## Ag$_{4}$ZrTe$_{4}$ [P$\bar{3}$, #147]
ML-r2SCAN+rVV10 results
max. phonon frequency: 209 cm^-1

## Li$_{2}$NiGeO$_{4}$ [Imma, #74]
ML-r2SCAN results
energy by which FM order is favored over the best competing order: -11 meV per magnetic atom

## RbCdAlTe$_{3}$ [Cm, #8]
ML-r2SCAN results
bandgap (r2SCAN, SOC not included): 1.81 eV

## Sr$_{3}$Ir$_{2}$O$_{9}$ [R$\bar{3}$c, #167]
ML-r2SCAN results
phonon contribution to the Helmholtz free energy (T = 200 K): 45.0 meV/atom

## Mg$_{3}$Al$_{5}$V$_{6}$Pt$_{2}$ [Cmmm, #65]
ML-r2SCAN results
CIELAB lightness L*: 79.5

## HgZnTe$_{2}$ [Pmn2$_{1}$, #31], temperature: 300 K
ML-r2SCAN+rVV10 results
c-axis phonon thermal conductivity k$_{ph}$: 0.93 W/(m K)

## V$_{2}$Ru$_{5}$P [Pbam, #55]
ML-r2SCAN results
μ$_{0M}$: 0.022 T

## TiAu9 [Im-3m]
ML-r2SCAN results
reflectance at 550 nm: 63.8 %

## Ir$_{2}$InGa [P4/mmm, #123]
ML-r2SCAN results
SOC-corrected formation energy: -0.27 eV atom⁻¹

## Y$_{2}$Pt$_{4}$AgBi$_{3}$ [P$\bar{4}$m2, #115]
ML-r2SCAN results
plasmonic figure of merit −ε′/ε″ at 633 nm: 0.07

## Ag$_{3}$MgIn$_{2}$ [Cmmm, #65]
ML-r2SCAN results
single-crystal elastic constant C12: 50 GPa

## CdIrTeO6 [P-31c]
ML-r2SCAN results
∂E$_{g}$/∂p: -7 meV/GPa

## Ba2CaMg2Ti2CdO13 [Cmc21]
ML-r2SCAN+SOC results
valence-band spin splitting: 0.05 meV

## Gd$_{5}$Fe$_{4}$Mo [P4/mmm, #123]
ML-r2SCAN results
700–1350 nm absorption cross section per volume of a sphere in water in the small-particle limit: 5.37 μm²/μm³

## Ca$_{2}$YReO$_{6}$ [Fm$\bar{3}$m, #225]
ML-r2SCAN results
E$_{coh}$ (SOC): 6.11 eV atom⁻¹

## Ba$_{5}$Ti$_{2}$Ga$_{2}$Cu$_{2}$O$_{13}$ [Cmc2$_{1}$, #36]
ML-r2SCAN results
E$_{CB2}$ − E$_{CB1}$: 0.06 eV

## FrTl$_{4}$Cl$_{5}$ [Immm, #71], temperature: 300 K
ML-r2SCAN+rVV10 results
wavenumber below which vibrational modes carry 50% of the heat current: 21.9 cm^-1

## BiAlCrO$_{6}$ [P4$_{2}$nm, #102]
ML-r2SCAN shifted to the HSE06 gap results
ordinary-ray index of refraction at a wavelength of 589 nm: 2.65

## C13H22SCu2 [P-1]
ML-HSE06 results
estimated lowest direct bandgap: 4.16 eV

## SrTa$_{4}$Al$_{12}$Ni$_{12}$Ge$_{2}$ [P$\bar{3}$1c, #163]
ML-r2SCAN results
current spin polarization: 7 %

## TiV$_{8}$Mo$_{3}$ [P2/m, #10]
ML-r2SCAN results
solar absorptance α$_{s}$ (opaque): 35.7 %

## Fm$\bar{3}$m ScS(100) grown on Pm$\bar{3}$m TmTl(111)
ML-r2SCAN+rVV10 results
contact potential difference (CPD): -0.59 eV

## SrY$_{2}$Al$_{8}$C$_{8}$ [P2/m, #10]
ML-r2SCAN results
single-crystal elastic constant C12: 67 GPa

## AlNi$_{3}$Si$_{6}$ [R$\bar{3}$m, #166]
ML-r2SCAN results
minimum plasma energy ħω_p: 3.50 eV

## Sr$_{4}$HfGa$_{2}$O$_{9}$ [Cmmm, #65]
ML-r2SCAN+SOC results
SOC-induced spin-splitting parameter α (conduction band): 0.0000 eV Å

## Ca2GdAlBiSbSe8 [C2/c]
ML-r2SCAN+rVV10 results
∂E$_{g}$/∂p: -12 meV/GPa

## C22H24Cd2N10O12Te2 [P-1]
ML-r2SCAN+rVV10 shifted to the HSE06 gap results
Δn at 589 nm: 0.41

## La$_{3}$Ag$_{9}$Al$_{2}$ [Immm, #71]
ML-r2SCAN results
400–700 nm absorption cross section per volume of a sphere in water in the small-particle limit: 26.8 μm²/μm³

## NiW$_{2}$O$_{7}$ [Cc, #9]
ML-r2SCAN+U shifted to the HSE06 gap results
c-axis refractive index at 589 nm: 2.35

## La$_{12}$Co$_{3}$GeIr$_{3}$ [P3m1, #156]
ML-r2SCAN results
interband contribution to ε$_{2}$ at 1 eV: 36.3

## As2MnGeS6 [R3]
ML-r2SCAN results
largest local spin moment inside an integration sphere: 4.25 μ_B

## CaCuSn$_{2}$ [P$\bar{6}$2m, #189]
ML-r2SCAN results
electronic DOS g(E$_{F}$): 0.288 per eV per atom